Estimates, from a fitted model

For each compound: ML-estimated rigidity [GPa]; ML-estimated bulk modulus [GPa]; ML-estimated Debye temperature Θ_D [K]; ML-estimated T_m [kelvins]; ML-estimated Young modulus [GPa]
YRbCl₄ 8.3, 18.4, 182, 960, 21.7
Ga₀.₂₁Cu₂Ge₀.₇₉Se₃ 23.4, 54, 247, 1020, 60
SrSnCo 26.1, 39.8, 229, 1313, 64
TiCaBaSi₂ 33.9, 51, 306, 1578, 82
Yb1.3Er0.7O2Se 47.2, 114, 297, 1998, 122
Al₂BaGd₂O₇ 94, 155, 506, 2097, 227
La3Ti6NbBi6O28 55, 99, 376, 1511, 139
Hg₀.₄₂Zn₀.₅₈O 23.9, 86, 222, 1179, 64
HoO₂₃S₂SbV₆ 28.7, 53, 388, 1199, 72
IrRb₃F₇ 13.5, 27.5, 211, 859, 35.2
Cu2Ga0.06Ge0.94Se3 21.9, 47.7, 240, 986, 56
molybdenum monocarbide 238, 351, 756, 2913, 546
Mg₂SiH₂O₅ 44.0, 70, 600, 1315, 110
CrInF₆ 29.0, 24.5, 345, 1267, 63
Nb₂Zr 24.1, 139, 201, 2038, 65
rhenium(III) oxide (P3̄m1) 92, 231, 410, 1646, 238
Zr₂H₂O₅ 64, 130, 533, 1529, 169
NiLiI₃ 9.0, 17.7, 140, 801, 23.3
Ni₄Sn₆.₇Sb₅.₃ 40.7, 86, 253, 933, 107
CdKP₃O₉ 26.7, 42.8, 390, 1201, 66
SrSiTeO₆ 58, 110, 480, 1726, 149
Sc₂SrSm₂O₇ (I4/mmm) 82, 151, 493, 2443, 201
Si₀.₈Al₀.₂O₁.₉₇₂H₀.₀₁₆ 41.5, 70, 581, 1532, 100
Ti0.2Yb0.8C0.98 62, 129, 340, 2060, 154
Ge₀.₈Si₀.₂C₁.₀₁₇B₀.₀₁₅ 152, 186, 740, 1883, 347
Ni₁₆Er₅As₁₂O₃ (P6̄2m) 55, 137, 307, 1520, 143
Gd₃La₃Ge₃Ga₆Pd₇ 40.4, 99, 254, 1509, 106
Y₀.₉₁Ca₀.₀₉CrO₃ 108, 204, 612, 2584, 261
MoDyO₄F (C2/m) 36.4, 86, 332, 1608, 97
tungsten trisulfide 20.2, 27.6, 212, 999, 50
Ti₂SiC 122, 179, 714, 2329, 296
Tc₀.₉₇Ga₀.₀₃ 110, 288, 415, 2262, 293